Surrogate-model predictions for materials that may not exist:

According to ML-r2SCAN, CaSc4S7 in Cm has a distance to the next conduction band of 0.4 eV.
According to ML-r2SCAN+rVV10, K₂NaLaAs₂ in Ibam has a distance to the next conduction band of 0.2 eV.
At the ML-r2SCAN level, RaSr₂ZnS₄ in Cmcm shows a distance to the next conduction band of 0.2 eV.
At the ML-r2SCAN+rVV10 level, Fr2ICl in R-3m shows a distance to the next conduction band of 1.8 eV.